A fitted model's guesses (not first-principles results)

Q: What does ML-r²SCAN+U give for Co2MgSrF8 in #10?
A: The hole mass is 33 m_e.

Task: estimate the ML-r²SCAN+rVV10 result for InNa3Rb4Br3N9 in #5.
Answer: hole mass 6.5 m_e

Q: What does ML-r²SCAN+rVV10 give for Sc2Te4SeI17 in #5?
A: The hole mass is 3.4 m_e.

Q: What does ML-r²SCAN give for LiCaCuS2 in P3m1?
A: The hole mass is 1.01 m_e.

Q: What does ML-r²SCAN give for CsTl2N2O4 in Pc?
A: The hole mass is 2.56 m_e.

Task: estimate the ML-r²SCAN+rVV10 result for S18H48Ni5 in #146.
Answer: hole mass 15.0 m_e

Task: estimate the ML-r²SCAN+rVV10 result for C7H7NO6Sr in #15.
Answer: hole mass 7.0 m_e

Task: estimate the ML-r²SCAN+rVV10 result for Ag4H7F7O4 in #2.
Answer: hole mass 7.5 m_e